| Compound | Theory | Remark | Gate electrode EWF [eV] |
|---|---|---|---|
| crystalline PdAlC2/amorphous alumina gate stack, with 4.5 interfacial O atoms per nm² | ML-r²SCAN | a learned potential made the glass; this method failed a lab check | 4.3 |
| Pt3Sn/amorphous zirconia gate stack | ML-r²SCAN | a learned potential made the glass; this method failed a lab check | 4.8 |
| WSi3/amorphous zirconia gate stack, with 7 interfacial O atoms per nm² | ML-r²SCAN | a learned potential made the glass; this method failed a lab check | 3.9 |
| Ta3W on amorphous SiO2 | ML-r²SCAN | a learned potential made the glass; this method failed a lab check | 4.1 |